Estimates, from a fitted model

For each compound: ML-estimated band gap E_g [eV]; ML-estimated Debye temperature Θ_D [kelvin]; ML-estimated highest Γ-point phonon frequency [cm-1]
Ba₄S₁₅Se₃Sn₆Zn₂: 2.52 220 400
K₁.₈₁Cs₀.₁₉TiCu₂S₄: 2.10 280 426
O₆P₂SmTl: 4.30 290 1092
Nd₀.₉₂Ca₀.₀₈FeO₃: 2.11 490 652
LuIn2.4Al0.6S6: 2.10 250 423
AgCaP₄Sm₃: 0.87 310 308
Fe₂PbS₄: 0.72 220 399
Ba₉BiCsGe₃S₁₇: 2.48 210 433
Ba₁.₈₄C₀.₁₆PtO₃: 1.26 260 893
Mn2.4Fe0.6N2: 0.94 470 587
AsRbSe₆: 1.79 150 300
Ca₃Si₀.₆₇Ge₀.₃₃O: 0.83 450 408
In₀.₈₂Ga₀.₁₈N: 1.24 410 650
K6O7Sn2: 3.47 300 617
Cr₀.₀₅Mg₀.₉₅H₈N₄Cl₂: 4.27 400 3088
Pt₀.₉Ru₀.₁O₂: 1.11 380 732
K1.116CuAg0.744Se2O2F2: 2.27 200 740
Sr₁.₆Ba₀.₄HfIrO₆: 0.82 370 776
ErAg2SbS4: 1.55 210 315
K₂Mo₁.₆₁W₀.₃₉Se₂O₁₁: 3.35 270 999
orthorhombic Sm₂S₂.₈₅O₀.₁₅ (Pnma, No. 62): 2.65 290 356
CdGa₆Se₁₅Zn₅: 2.37 240 269
Ge₃Nd₄O₁₂: 4.92 410 809
Hg₀.₈₅Mn₀.₁₅Te: 0.44 130 185
Br₆MgRbSc: 3.88 150 298
As₀.₀₆Sb₁.₉₄SeS₂: 1.39 200 311
Cs₀.₉₄Rb₀.₀₆Cl: 8.03 170 117
CuBiSe₀.₈₅P₀.₁₅O: 0.88 230 512
Ba₂O₁₈Sn₅V₃: 2.47 390 873
F₂Hg₃Te₂: 2.20 130 293
Ca1.6Sr0.4CdTeO6: 3.90 440 734
Pb₀.₉₂Ba₀.₀₈F₂: 5.57 210 308